amorphous TeO2-doped GeO2 (24 mol% TeO2)
functional: ML-r2SCAN
remark: a learned potential made the glass
static relative permittivity: 8.4

Fe6Ta4O19 (P-31m)
functional: ML-HSE06
high-frequency dielectric constant: 4.44